Cs₂NaAg₃F₁₂ (R3̄) by ML-rev-vdW-DF2 -> estimated bandgap 1.7 eV
Al₃Fe₅MoP₃O₂₁ (Cc) by ML-r2SCAN+U -> estimated bandgap 1.3 eV
Si₆B₇Zn₇H₃₆ (C2) by ML-DFT-r2SCAN -> estimated bandgap 3.0 eV
YNbF₆ (C2/m) by ML-DFT-r2SCAN -> estimated bandgap 0.8 eV
Pb₇Al₁₆SnO₄₀ (Fmm2) by ML-DFT-r2SCAN -> estimated bandgap 1.7 eV
Sr₂YSn₁₉Rh₄Au (C2/c) by ML-DFT-r2SCAN -> estimated bandgap 0.0 eV
Ca₄Si₂O₇(NH₂)(OH) (Cm) by ML-r2SCAN+rVV10 -> estimated bandgap 4.9 eV
Tc₃P₄ (P6₃/mmc) by ML-DFT-r2SCAN -> estimated bandgap 0.0 eV
Cs4AuBr3 (Cmmm) by ML-r2SCAN+rVV10 -> estimated bandgap 3.7 eV
Ag₃In₂Al₇ (R3̄m) by ML-DFT-r2SCAN -> estimated bandgap 0.0 eV
ordered LiVSe₀.₅S₁.₅ (P3m1) by ML-r2SCANh -> estimated bandgap 1.1 eV
Na2NiRh2Se6 (C2/m) by ML-DFT-r2SCAN -> estimated bandgap 0.5 eV
K₄Be₄GaB₃O₁₂ (P1̄) by ML-DFT-r2SCAN -> estimated bandgap 4.9 eV
Rb₈Ga₂Sn₄Te₁₇ (C2/c) by ML-r2SCAN+rVV10 -> estimated bandgap 1.2 eV
ordered NaGa₀.₅Al₀.₅Te₂ (I4̄) by ML-r2SCAN+rVV10 -> estimated bandgap 2.2 eV
LaAu2Ga3 (C2/m) by ML-DFT-r2SCAN -> estimated bandgap 0.0 eV